Surrogate-model predictions

| crystal | symmetry | system | theory | result |
|---|---|---|---|---|
| hexagonal GaN | - | complex of a vacancy on the N sublattice and the Li_i defect at nearest-neighbour separation | ML-predicted HSE06 | binding energy (positive if they attract) (v_N(+1) + Li_i(+1) → v_N–Li_i(+2)) -0.19 eV |
| silicon | - | In_Si-N_i pair | ML-estimated HSE06 | binding energy (positive if they attract) (In_Si(-1) + N_i(0) → In_Si–N_i(-1)) 0.47 eV |
| zircon, ZrSiO4 | - | La_Zr-Lu_Zr complex | estimated HSE06 | binding energy of the pair in charge state 0 0.3 eV |
| monoclinic HfO2 | P21/c | Li_Hf substitutional defect and substitutional Lu on the Hf site on neighbouring sites | estimated HSE06 | pair binding energy at total charge +2 0.83 eV |
| bulk hexagonal BN | - | vacant nitrogen site paired with interstitial chlorine | ML-predicted HSE06 | energy gain upon v_N(+1) + Cl_i(+1) → v_N–Cl_i(+2) 0.38 eV |
| α-quartz GeO2 | - | empty O lattice site immediately neighbouring the C_O substitutional defect | ML-predicted HSE06 | reaction energy gain for C_O(0) + v_O(+2) → C_O–v_O(+2) 0.81 eV |
| zinc-blende GaAs | - | Li on Ga's site next to N on As's site | estimated HSE06 | binding energy for Li_Ga(0) + N_As(0) → Li_Ga–N_As(0) 0.67 eV |
| monoclinic ZrO2 | - | zinc atom occupying a zirconium site beside chlorine replacing an oxygen atom | ML-predicted HSE06 | binding energy of the pair in charge state +4 1.71 eV |
| 4H-SiC | P63mc | Ga on Si's site next to vanadium (V, which isn't a vacancy) on C's site | ML-HSE | binding energy (positive if they attract) (Ga_Si(-1) + vanadium_C(+1) → Ga_Si–vanadium_C(0)) 1 eV |
| HfZrO4 | Pc | Sb_Hf-Te_O complex, an ordered alloy | estimated HSE06 | complex binding energy, Sb_Hf(+1) + Te_O(+4) → Sb_Hf–Te_O(+5) -0.32 eV |
| α-Al2O3 | - | B_Al-Ti_Al pair | ML-HSE06 | complex binding energy, B_Al(0) + Ti_Al(0) → B_Al–Ti_Al(0) 0.32 eV |
| rutile SnO2 | - | Zn on Sn's site next to interstitial Na | estimated HSE06 | binding energy at E_F = the valence band's top 0.04 eV |
| zinc-blende GaP | - | Be at a site normally held by Ga in the first coordination shell of the P vacancy | ML-predicted HSE06 | complex binding energy, Be_Ga(-1) + v_P(+3) → Be_Ga–v_P(+2) 1.44 eV |
| α-quartz SiO2 | P3221 | Cd on Si's site next to P on O's site | ML-HSE06 | binding energy of the pair in charge state +1 5.8 eV |
| bixbyite In2O3 | - | Si_In-Ti_In pair | ML-HSE06 | E_B (neutral) -0.03 eV |
| zinc-blende ZnS | F-43m | W on Zn's site next to interstitial O | ML-HSE06 | pair binding energy (W_Zn(+2) + O_i(0) → W_Zn–O_i(+2)) 0.36 eV |
| beta-Ga2O3 | C2/m | Hf_Ga-Sr_Ga pair | estimated HSE06 | binding energy at E_F = mid-gap 0.5 eV |
| zinc-blende ZnTe | - | substitutional Mg on the Zn site with Fe at an interstitial site as its nearest neighbour | ML-estimated HSE06 | binding energy (positive if they attract) (Mg_Zn(0) + Fe_i(+1) → Mg_Zn–Fe_i(+1)) 0.14 eV |
| wurtzite ZnO | P63mc | Li occupying one Zn site and substitutional La on the Zn site on neighbouring sites | estimated HSE06 | neutral-state association energy 3.04 eV |
| β-Si3N4 | - | In-on-Si substitution as a nearest neighbour of an extra N atom between lattice sites | ML-HSE06 | reaction energy gain for In_Si(0) + N_i(+1) → In_Si–N_i(+1) 1.3 eV |
| wurtzite AlN | - | Mn_Al substitutional defect immediately neighbouring the O_i defect | ML-predicted HSE06 | binding energy (positive if they attract) (Mn_Al(+2) + O_i(0) → Mn_Al–O_i(+2)) 0.43 eV |
| zinc-blende CdTe | - | Hf on Cd's site next to P on Te's site | ML-estimated HSE06 | energy lowering upon pairing, Hf_Cd(+2) + P_Te(-1) → Hf_Cd–P_Te(+1) 0.84 eV |
| diamond-cubic Ge | - | C_i interstitial next to interstitial oxygen | ML-estimated HSE06 | energy gain upon C_i(0) + O_i(0) → C_i–O_i(0) 1.26 eV |
| 2H-WSe2 | P63/mmc | As atom occupying a Se site next to a Sc_W substitution | surrogate HSE06 | binding energy with the Fermi level at the conduction band's bottom -1.02 eV |